Machine-learning estimates, not calculations

P-3m1 ZrS2(0001) on P-3m1 MgCl2(0001) by ML-estimated r²SCAN+rVV10 -> W_sep 0.22 J m⁻²
film of Ta3AlC2(0001) on Al(100) by ML-estimated r²SCAN+rVV10 -> W_sep 4.1 J m⁻²
Fm-3m Cu(110) on Cmcm TiSi2(021) by ML-estimated r²SCAN+rVV10 -> W_sep 2.86 J m⁻²
film of Ti2O(0001) on Tb2O2Te(103) by ML-estimated r²SCAN+rVV10 (remark: this method failed a lab check: work of separation) -> W_sep 2.39 J m⁻²
film of ZnGa2O4(110) on LiAlSi(110) by ML-estimated r²SCAN+rVV10 -> W_sep 1.99 J m⁻²
film of TiSi2(010) [Fddd] on Nb3B2(100) by ML-estimated r²SCAN+rVV10 -> W_sep 4.19 J m⁻²
film of IrGe4(10-11) on ZrN(100) by ML-estimated r²SCAN+rVV10 -> W_sep 1.94 J m⁻²
film of HoRh(110) on HfSe3(001) by ML-estimated r²SCAN+rVV10 (remark: this method failed a lab check: work of separation) -> W_sep 1.8 J m⁻²
film of Ti3InN(110) on YbIn(100) by ML-estimated r²SCAN+rVV10 -> W_sep 3.02 J m⁻²
film of Cu3Sn(001) on TbTe(100) by ML-estimated r²SCAN+rVV10 -> W_sep 1.1 J m⁻²
K(110) coating on Sr-terminated SrVO3(001) by ML-estimated r²SCAN+rVV10 (remark: this method has passed no lab check, and failed one on pairs that react) -> W_sep 0.28 J m⁻²
film of Pt2Si(100) on AlN(10-10) by ML-estimated r²SCAN+rVV10 (remark: this method failed a lab check: work of separation) -> W_sep 2 J m⁻²
CuPd(110) coating on NbSi2(11−21) by ML-estimated r²SCAN+rVV10 (remark: this method has passed no lab check, and failed one on pairs that react) -> W_sep 3.71 J m⁻²
film of Cr3C2(001) on Ba2PdF6(100) by ML-estimated r²SCAN+rVV10 (remark: this method failed a lab check: work of separation) -> W_sep 1.34 J m⁻²
film of V2GaC(0001) on NiSb(0001) by ML-estimated r²SCAN+rVV10 -> W_sep 4.09 J m⁻²
film of Hf5Al3N(0001) on Sc2C(0001) by ML-estimated r²SCAN+rVV10 -> W_sep 2.81 J m⁻²
film of Ag(110) on AlAsO4(10-12) by ML-estimated r²SCAN+rVV10 (remark: this method failed a lab check: work of separation) -> W_sep 1.87 J m⁻²
film of Nb2B3(010) on BaS(100) by ML-estimated r²SCAN+rVV10 (remark: this method failed a lab check: work of separation) -> W_sep 1.14 J m⁻²
Fm-3m Pt(100) on F-43m CuI(100) by ML-estimated r²SCAN+rVV10 (remark: this method failed a lab check: work of separation) -> W_sep 1.36 J m⁻²
film of β-W(100) on LaMg3(110) by ML-estimated r²SCAN+rVV10 -> W_sep 3.14 J m⁻²
film of Hf2Si(001) on LiI(100) by ML-estimated r²SCAN+rVV10 (remark: this method failed a lab check: work of separation) -> W_sep 0.99 J m⁻²
film of Ta4N5(001) on ScN(100) by ML-estimated r²SCAN+rVV10 (remark: this method failed a lab check: work of separation) -> W_sep 2.15 J m⁻²
film of YbSi2(11-20) on Pt6Si5(001) by ML-estimated r²SCAN+rVV10 -> W_sep 2.44 J m⁻²
Pm-3m NiAl(110) on Imm2 Cu2GeTe3(010) by ML-estimated r²SCAN+rVV10 -> W_sep 1.16 J m⁻²